According to ML-HSE06+SOC, the In0.625Ga0.375As0.8125P0.1875–In0.875Al0.125P heterointerface, (001) orientation, at the in-plane lattice constant of InAs (remark: this method failed a lab check) has an Ec(second layer) - Ec(first layer) of 0.50 eV.
According to ML-HSE06+SOC, the AlAs0.9375P0.0625–In0.125Al0.875As0.25P0.75 heterointerface, (001) orientation, at the in-plane lattice constant of Al0.5625Ga0.4375P (remark: this method failed a lab check) has an Ec(second layer) - Ec(first layer) of -0.03 eV.
According to ML-HSE06+SOC, ZnSe/In0.25Ga0.75As0.25Sb0.75 on GaSb(001) (remark: this method failed a lab check) has an Ec(second layer) - Ec(first layer) of -0.03 eV.
At the ML-HSE06+SOC level, the GaAs0.375Sb0.625–Al0.4375Ga0.5625As0.1875Sb0.8125 heterointerface, (001) orientation, at the in-plane lattice constant of In0.375Al0.625As (remark: this method failed a lab check) shows an Ec(second layer) - Ec(first layer) of 0.29 eV.